ML-r²SCAN+rVV10 with HSE06 band edges predicts that a vanadium vacancy defect (Va(V)) in Li3VO4·8H2O [P1, no. 1] (remark: further charges may be stable) has a (0/+) donor level above the valence band of 2.54 eV. ML-r²SCAN+rVV10 with HSE06 band edges gives C2/c GdNbO4(110) on I4/mmm BaO2(001) (remark: 4f levels left out) an Ev(GdNbO4) - Ev(BaO2) of -0.95 eV. ML-r²SCAN+rVV10 predicts that RbLuP2S6 [P-1, no. 2] has a heat of formation of -1.12 eV per atom. ML-r²SCAN+rVV10 gives amorphous Hf86Ti14 oxynitride with 8% N (remark: a learned potential made the glass) a Young's modulus (Y) of 152 GPa. ML-HSE06 with spin–orbit coupling gives the Al0.0625Ga0.9375As0.4375Sb0.5625/InSb0.1875As0.8125 interface, pseudomorphic on InP(001) (remark: this method failed a lab check) an Ec(InAs0.8125Sb0.1875) - Ec(Al0.0625Ga0.9375As0.4375Sb0.5625) of -0.68 eV. ML-r²SCAN+rVV10 predicts that RbSc3Ag2S8 [Pnnm, no. 58] has a G of 22.4 GPa. ML-r²SCAN with HSE06 band edges gives the NbRh/diamond (110) contact (remark: this method failed a lab check) a barrier height ΦBn of 4.30 eV. ML-DFT-HSE06 gives Al on Zn's site in Ca2ZnO3 [Cmc21] (remark: further charges may be stable) a (0/+) donor level above the valence band of 4.01 eV. ML-DFT-r2SCAN predicts that TmNiSn2NO10 [C2/c, no. 15] has an average lattice thermal conductivity κL at 300 K without isotope scattering (Boltzmann transport equation, r2SCAN) of 4.9 W/(m·K). ML-DFT-r2SCAN gives LiTa5Nb5CuRu12 [R-3, no. 148] a ρ(300 K) of 42.6 uOhm cm. ML-r²SCAN+rVV10 gives Rb2MnSe2S [P-1, no. 2] a heat of formation of -1.08 eV per atom. ML-DFT-r2SCAN gives Nb2Ge [P-62m, no. 189] a Drude plasma frequency of 2.86 eV.